Compound, Functional, Remark, Electron Schottky barrier [eV]
NbN (100)–WSi2N4 monolayer interface, ML-r2SCAN+rVV10 with HSE06 band edges, this method failed a lab check, 0.07
Ta (111)–GaTe monolayer interface, ML-r2SCAN+rVV10 with HSE06 band edges, this method failed a lab check, 1.22
Sn (101)–MoTe2 monolayer interface, ML-r2SCAN+rVV10 with HSE06 band edges, this method failed a lab check, 0.57
Al (100)–PdSe2 monolayer interface, ML-r2SCAN+rVV10 with HSE06 band edges, this method failed a lab check, 1.07
Sn (101)–WSi2N4 monolayer interface, ML-r2SCAN+rVV10 with HSE06 band edges, this method failed a lab check, 1.09
Ru (0001)–InSe monolayer interface, ML-r2SCAN+rVV10 with HSE06 band edges, this method failed a lab check, 0.46
PdBi2–GaTe monolayer interface, ML-r2SCAN+rVV10 with HSE06 band edges, this method failed a lab check, 0.38
Cu (111)–ZrSe3 monolayer interface, ML-r2SCAN+rVV10 with HSE06 band edges, this method failed a lab check, 0.25
TaC (100)–GeSe monolayer interface, ML-r2SCAN+rVV10 with HSE06 band edges, this method failed a lab check, 0.44
monolayer MoSSe (Se side down) on HfSiS, ML-r2SCAN+rVV10 with HSE06 band edges, this method failed a lab check, 1.17
TaN (110)–BiOBr monolayer interface, ML-r2SCAN+rVV10 with HSE06 band edges, this method failed a lab check, -0.52
Cu (110)–phosphorene monolayer interface, ML-r2SCAN+rVV10 with HSE06 band edges, this method failed a lab check, 0.44
Pd (111)–α-In2Se3 monolayer (tetrahedral In down) interface, ML-r2SCAN+rVV10 with HSE06 band edges, this method failed a lab check, 0.61
monolayer HfS2 on PdTe2, ML-r2SCAN+rVV10 with HSE06 band edges, this method failed a lab check, 0.29
monolayer α-In2Se3 (tetrahedral In down) on NbC(100), ML-r2SCAN+rVV10 with HSE06 band edges, this method failed a lab check, 0.00
Pd (100)–BiOBr monolayer interface, ML-r2SCAN+rVV10 with HSE06 band edges, this method failed a lab check, -0.23
monolayer SnS2 on Rh(100), ML-r2SCAN+rVV10 with HSE06 band edges, this method failed a lab check, 0.68
Pb (110)–GaTe monolayer interface, ML-r2SCAN+rVV10 with HSE06 band edges, this method failed a lab check, 0.43
Os (0001)–WSSe monolayer (Se side down) interface, ML-r2SCAN+rVV10 with HSE06 band edges, this method failed a lab check, 0.96
RhTe2–h-BN monolayer interface, ML-r2SCAN+rVV10 with HSE06 band edges, this method failed a lab check, 3.83
Au (100)–PtTe2 monolayer interface, ML-r2SCAN+rVV10 with HSE06 band edges, this method failed a lab check, 0.79
Zn (0001)–GaS monolayer interface, ML-r2SCAN+rVV10 with HSE06 band edges, this method failed a lab check, 0.64
As (01-12)–phosphorene monolayer interface, ML-r2SCAN+rVV10 with HSE06 band edges, this method failed a lab check, 0.61
1T-TaS2–WSe2 monolayer interface, ML-r2SCAN+rVV10 with HSE06 band edges, this method failed a lab check, 1.54